Source of all values: a machine-learned model estimating the named method's output, not calculations or measurements. Some random noise has been added.

Turning to Sn substituting for Si at the boundary between Si(001) and a film of V2B3 (remark: an idealized interface), the ML-r2SCAN segregation energy amounts to about -1.0 eV.
The entry for interstitial Mo at the boundary between SiGe(001) and a film of WSi2 (MoSi2 type) (remark: an idealized interface) records the ML-r2SCAN interfacial dopant segregation energy as about -2.55 eV.
The ML-r2SCAN data give the segregation energy per atom (most stable interface position minus a position inside the semiconductor) for Sn at a site normally held by Ge at the Ge(001) face beneath a layer of amorphous Tm0.9Zn0.1O1.45 (remark: an idealized interface; a learned potential made the glass) as -0.4 eV.
Evaluating the interfacial segregation energy (energy at the preferred interface site, taking the semiconductor interior as zero) for amorphous Ho2Si2O7 on Si(001) with the Hf interstitial at the interface (remark: an idealized interface; a learned potential made the glass) with ML-r2SCAN gives -1.8 eV.
For substitutional B at the interface that SiGe3(001) forms with amorphous Dy0.6Hf0.4O1.7 (remark: an idealized interface; a learned potential made the glass), the interfacial dopant segregation energy at the ML-r2SCAN level of theory is -0.37 eV.
Checked the ML-r2SCAN bulk-to-interface transfer energy (dopant energy at the best interface site minus that in the semiconductor) for a single vanadium interstitial at the interface of Ge(001) with an overlayer of Mo2N (relaxed from COD 1541975) (remark: an idealized interface) and got -2.7 eV.
For Bi substituting for Si at the Si(111) face beneath a layer of PdGe (remark: an idealized interface), ML-r2SCAN gives the bulk-to-interface transfer energy (dopant energy at the best interface site minus that in the semiconductor) as -0.9 eV.
At the ML-r2SCAN level, the interface segregation energy for C on the Si sublattice at the interface that Si(111) forms with PtSn (remark: an idealized interface) is -0.6 eV.
For the segregation energy (minimum dopant energy over interface sites minus its energy within the semiconductor) for B occupying one Si site at an interface site in the TaAl3 (relaxed from COD 4312726)/Si(001) stack (remark: an idealized interface), the ML-r2SCAN value is about -1.0 eV.
The predicted energy of segregation (dopant at the optimal interface site minus dopant in the semiconductor) for the YNi (relaxed from COD 2106095)/Si(001) heterointerface hosting the F_i defect (remark: an idealized interface), using ML-r2SCAN, is -2.25 eV.
With ML-r2SCAN, the segregation energy (minimum dopant energy over interface sites minus its energy within the semiconductor) for a single Sb atom replacing Si at the boundary between SiGe(001) and a film of YSi (CrB type) (remark: an idealized interface) is -1.03 eV.
